Machine-learning estimates, not calculations

Task: estimate the ML-r2SCAN+rVV10 result for Fd-3m ScNi2(111) on P-3m1 Ba5Nb4O15(0001) (remark: this method failed a lab check: work of separation).
Answer: interfacial work of separation 2.45 J/m2

Task: estimate the ML-r2SCAN+rVV10 result for Cr2AlC (0001) on top of Ti3AlC2 (0001).
Answer: interfacial work of separation 5.24 J/m2

Q: What does ML-r2SCAN+rVV10 give for Mg (0001) on top of Cr2AlC (10-10)?
A: The interfacial work of separation is 1.81 J/m2.

Task: estimate the ML-r2SCAN+rVV10 result for Pm-3m PrCd(110) on P42/mnm RuO2(100).
Answer: interfacial work of separation 4.09 J/m2

Q: What does ML-r2SCAN+rVV10 give for Pm-3m CuAu3(111) on Pm-3m RuAl(111)?
A: The interfacial work of separation is 3.28 J/m2.

Q: What does ML-r2SCAN+rVV10 give for Mo5Si3 (100) on top of In (001)?
A: The interfacial work of separation is 2.48 J/m2.

Task: estimate the ML-r2SCAN+rVV10 result for LaH2 (110) on top of NdPdBi (110) (remark: this method failed a lab check: work of separation).
Answer: interfacial work of separation 1.43 J/m2

Q: What does ML-r2SCAN+rVV10 give for P4/nmm BiOF(001) on F-43m GaP(110)?
A: The interfacial work of separation is 0.62 J/m2.

Q: What does ML-r2SCAN+rVV10 give for TiIr3 (111) on top of Gd2BiO2 (001)?
A: The interfacial work of separation is 3.4 J/m2.

Task: estimate the ML-r2SCAN+rVV10 result for Fm-3m Co2MnGa(110) on Pm-3m SrTiO3(100) (remark: this method failed a lab check: work of separation).
Answer: interfacial work of separation 1.93 J/m2

Task: estimate the ML-r2SCAN+rVV10 result for ThRh3 (111) on top of Zr (0001).
Answer: interfacial work of separation 4.36 J/m2

Task: estimate the ML-r2SCAN+rVV10 result for ThTe (110) on top of PtCoO2 (0001).
Answer: interfacial work of separation 4.81 J/m2